Surrogate-model predictions

Within ML-predicted r²SCAN+rVV10, a cubic Gd2O3 (110)/cubic SiGe (110) stack is found to have an interfacial work of separation of 1.8 J m-2.

a rhombohedral PdCoO2 (0001)/hexagonal MoTe2 (0001) stack was studied in ML-predicted r²SCAN+rVV10 (remark: this method failed a lab check: work of separation), where its interfacial work of separation equals 2.3 J m-2.

a hexagonal CdS (10-10)/orthorhombic Sr2PdO3 (001) stack was studied in ML-predicted r²SCAN+rVV10, where its interfacial work of separation equals 0.7 J m-2.

a hexagonal Re (0001)/rhombohedral Bi4Se3 (0001) stack was studied in ML-predicted r²SCAN+rVV10, where its interfacial work of separation equals 2.1 J m-2.

a cubic Cu (100)/cubic ErSb (100) stack was studied in ML-predicted r²SCAN+rVV10, where its interfacial work of separation equals 1.9 J m-2.

a rhombohedral Pd20Te7 (01-12)/orthorhombic ScGe (010) stack was studied in ML-predicted r²SCAN+rVV10, where its interfacial work of separation equals 2.5 J m-2.

a cubic HoTe (100)/hexagonal Cd (0001) stack was studied in ML-predicted r²SCAN+rVV10, where its interfacial work of separation equals 0.9 J m-2.

I4/m Ti5Te4(110) on I4/mmm In(101) was studied in ML-predicted r²SCAN+rVV10, where its interfacial work of separation equals 0.7 J m-2.